Wherever a method is named below, the value is a machine-learned estimate of what it would give, not a calculation or measurement. Some random noise has been added.

For Bi substituting for S and As substituting for W on neighbouring sites in WS2 (P63/mmc), the neutral-pair binding energy expected from ML-predicted HSE06 is 0.55 eV.
[ML-predicted HSE06] The pairwise binding energy for a single H interstitial as a nearest neighbour of a single P atom replacing O in HfO2 (P21/c) (remark: all defects neutral) is 3.13 eV.
At the ML-predicted HSE06 level, the pair binding energy (neutral charge states, negative if unbound) for Te occupying one O site and substitutional Y on the Hf site side by side in polar orthorhombic HfO2 is about 1.3 eV.
Applied to Te substituting for O as a nearest neighbour of a single Bi atom replacing O in InGaZnO4 (remark: all defects neutral), ML-predicted HSE06 gives the defect-pair binding energy as about 0.3 eV.
When the first-neighbour pair formed by one Br atom in place of a host S atom and the Ru-on-Zn substitution in ZnS is treated with ML-predicted HSE06, the pair stabilization energy (energy saved by combining two neutral defects into a neutral complex) is about 0.9 eV.
Applied to an interstitial Al atom and Ni at a site normally held by Ga on neighbouring sites in zinc-blende GaP, ML-predicted HSE06 gives the defect binding energy (pair and separate parts all uncharged, positive means bound) as 3.00 eV.
